{"compound": "Fm-3m NdTe(100) on Fm-3m TaN(100)", "method": "ML-r2SCAN+rVV10", "remark": "this method failed a lab check", "interface separation energy [J m-2]": 1.14}
{"compound": "hexagonal MoTe₂(0001) on top of Sr₃SiO₅(110)", "method": "ML-r2SCAN+rVV10", "remark": "this method failed a lab check", "interface separation energy [J m-2]": 0.36}
{"compound": "Fd-3m YRh2(110) on Fddd Sc2S3(001)", "method": "ML-r2SCAN+rVV10", "remark": "this method failed a lab check", "interface separation energy [J m-2]": 1.95}
{"compound": "LaCuO₂(01-12) on top of Si(111)", "method": "ML-r2SCAN+rVV10", "remark": "this method failed a lab check", "interface separation energy [J m-2]": 1.71}
{"compound": "Ar(100) on top of RbAu(110)", "method": "ML-r2SCAN+rVV10", "remark": "this method failed a lab check", "interface separation energy [J m-2]": 0.14}
{"compound": "Ba₃In₂O₆(001) on top of Ba₂ZrO₄(001)", "method": "ML-r2SCAN+rVV10", "remark": "this method failed a lab check", "interface separation energy [J m-2]": 1.48}
{"compound": "SiO₂(100) [P4₁2₁2] on top of BeTe(110)", "method": "ML-r2SCAN+rVV10", "remark": "this method failed a lab check", "interface separation energy [J m-2]": 1.84}
{"compound": "Ir₂Si(001) on top of Pd₄Se(100)", "method": "ML-r2SCAN+rVV10", "remark": "this method failed a lab check", "interface separation energy [J m-2]": 3.97}
{"compound": "Im-3m Li(111) on Pnma PtSi(101)", "method": "ML-r2SCAN+rVV10", "remark": "this method failed a lab check", "interface separation energy [J m-2]": 2.53}
{"compound": "Cmcm Pd3Te2(010) on R-3 Ba2BiSbO6(11-20)", "method": "ML-r2SCAN+rVV10", "remark": "this method failed a lab check", "interface separation energy [J m-2]": 0.77}
{"compound": "ZrGe₂(010) on top of TaB₂(10-12)", "method": "ML-r2SCAN+rVV10", "remark": "this method failed a lab check", "interface separation energy [J m-2]": 3.54}
{"compound": "tetragonal ZrO₂(001) on top of GeS₂(001)", "method": "ML-r2SCAN+rVV10", "remark": "this method failed a lab check", "interface separation energy [J m-2]": 0.27}
{"compound": "Mg(0001) on top of CaGeN₂(101)", "method": "ML-r2SCAN+rVV10", "remark": "this method failed a lab check", "interface separation energy [J m-2]": 1.48}
{"compound": "C2/m Ga2O3(100) on Fm-3m TiC(100)", "method": "ML-r2SCAN+rVV10", "remark": "this method failed a lab check", "interface separation energy [J m-2]": 1.54}
{"compound": "HfIr₃(110) on top of MgSiAs₂(101)", "method": "ML-r2SCAN+rVV10", "remark": "this method failed a lab check", "interface separation energy [J m-2]": 3.35}
{"compound": "TiO₂(101) [I4₁/amd] on top of Ag₂BaSnS₄(001)", "method": "ML-r2SCAN+rVV10", "remark": "this method failed a lab check", "interface separation energy [J m-2]": 0.53}
{"compound": "PbTe(100) on top of MgS(100), fit 2", "method": "ML-r2SCAN+rVV10", "remark": "this method failed a lab check", "interface separation energy [J m-2]": 0.36}
{"compound": "Pm-3m LaZn(100) on F-43m BeSe(110), fit 2", "method": "ML-r2SCAN+rVV10", "remark": "this method failed a lab check", "interface separation energy [J m-2]": 1.19}
{"compound": "B₄C(010) on top of BaS₃(100)", "method": "ML-r2SCAN+rVV10", "remark": "this method failed a lab check", "interface separation energy [J m-2]": 2.49}
{"compound": "Li₂O(111) on top of CaGeN₂(110)", "method": "ML-r2SCAN+rVV10", "remark": "this method failed a lab check", "interface separation energy [J m-2]": 1.07}
{"compound": "SrNbO₃(010) on top of Cu(110)", "method": "ML-r2SCAN+rVV10", "remark": "this method failed a lab check", "interface separation energy [J m-2]": 1.97}
{"compound": "Im-3m Li(111) on P-43m Cu3NbS4(100), fit 4", "method": "ML-r2SCAN+rVV10", "remark": "this method failed a lab check", "interface separation energy [J m-2]": 1.41}
{"compound": "BaF₂(111) on top of K₃P(0001)", "method": "ML-r2SCAN+rVV10", "remark": "this method failed a lab check", "interface separation energy [J m-2]": 0.28}
{"compound": "TaC(100) on top of Fe₂B(101)", "method": "ML-r2SCAN+rVV10", "remark": "this method failed a lab check", "interface separation energy [J m-2]": 3.03}
{"compound": "YNi₂(111) on top of Li₂O(111)", "method": "ML-r2SCAN+rVV10", "remark": "this method failed a lab check", "interface separation energy [J m-2]": 1.07}
{"compound": "In(110) on top of AgAlTe₂(101)", "method": "ML-r2SCAN+rVV10", "remark": "this method failed a lab check", "interface separation energy [J m-2]": 0.64}
{"compound": "RbErS₂(10-14) on top of BaMoO₄(101)", "method": "ML-r2SCAN+rVV10", "remark": "this method failed a lab check", "interface separation energy [J m-2]": 0.61}
{"compound": "Pt(100) on top of CuInS₂(110)", "method": "ML-r2SCAN+rVV10", "remark": "this method failed a lab check", "interface separation energy [J m-2]": 2.29}
{"compound": "ZnGeP₂(110) on top of DyNiSb(100)", "method": "ML-r2SCAN+rVV10", "remark": "this method failed a lab check", "interface separation energy [J m-2]": 1.50}
{"compound": "AlPO₄(10-10) on top of Pd₃Sn(111)", "method": "ML-r2SCAN+rVV10", "remark": "this method failed a lab check", "interface separation energy [J m-2]": 0.76}
{"compound": "TiAl(110) on top of CoGa₃(001)", "method": "ML-r2SCAN+rVV10", "remark": "this method failed a lab check", "interface separation energy [J m-2]": 3.17}
{"compound": "Sc₃InN(111) on top of TiSe₂(0001)", "method": "ML-r2SCAN+rVV10", "remark": "this method failed a lab check", "interface separation energy [J m-2]": 1.99}